# A fitted model's guesses for materials that may not exist

[ML-r2SCAN+rVV10 shifted to the HSE06 gap] Cl6 Li1 Pb1 Rb1 [P312]: predicted absorption threshold measured from the band-gap energy = 0.099 eV
[ML-r2SCAN shifted to the HSE06 gap] Ca4DyO(BO3)3 [Cm] (remark: 4f levels left out): predicted absorption threshold measured from the band-gap energy = 0.564 eV
[ML-r2SCAN shifted to the HSE06 gap + spin-orbit coupling] Au1 Ba2 Bi2 Cs3 [R-3m]: predicted absorption threshold measured from the band-gap energy = 0.301 eV
[ML-r2SCAN+U shifted to the HSE06 gap] LiV(SeO4)2 [P1]: predicted absorption threshold measured from the band-gap energy = 0.163 eV
[ML-r2SCAN+U shifted to the HSE06 gap] Mn8 Ni13 O30 [P-1]: predicted absorption threshold measured from the band-gap energy = 0.151 eV
[ML-r2SCAN+rVV10 shifted to the HSE06 gap] Fr2VSe2Te [P1]: predicted absorption threshold measured from the band-gap energy = 0.091 eV
[ML-r2SCAN+rVV10 shifted to the HSE06 gap] Br8 Ga2 Ge1 [C2/m]: predicted absorption threshold measured from the band-gap energy = 0.216 eV
[ML-r2SCAN shifted to the HSE06 gap] Cd1 O10 Pb6 W1 [C2221]: predicted absorption threshold measured from the band-gap energy = 0.285 eV
[ML-r2SCAN+rVV10 shifted to the HSE06 gap] As2 Cr1 K1 O2 Se5 [P1]: predicted absorption threshold measured from the band-gap energy = 0.130 eV
[ML-r2SCAN+rVV10 shifted to the HSE06 gap] Au2 Ge1 Mg1 Se2 Te2 [C2]: predicted absorption threshold measured from the band-gap energy = 0.236 eV
[ML-r2SCAN shifted to the HSE06 gap] Na1 O8 S2 Sc1 [C2/m]: predicted absorption threshold measured from the band-gap energy = 0.232 eV
[ML-r2SCAN+rVV10 shifted to the HSE06 gap] RbH20C20N7O18 [Cm]: predicted absorption threshold measured from the band-gap energy = 0.057 eV
[ML-r2SCAN shifted to the HSE06 gap] Br16 Cd5 F24 Ra10 [C2/m]: predicted absorption threshold measured from the band-gap energy = 0.298 eV
[ML-r2SCAN shifted to the HSE06 gap] In6GeW9O38 [P-1]: predicted absorption threshold measured from the band-gap energy = 0.134 eV
[ML-r2SCAN shifted to the HSE06 gap + spin-orbit coupling] BaPb3I4F4 [P4mm]: predicted absorption threshold measured from the band-gap energy = 0.496 eV
[ML-r2SCAN shifted to the HSE06 gap] C1 O6 Ti2 [P42/mnm]: predicted absorption threshold measured from the band-gap energy = 0.637 eV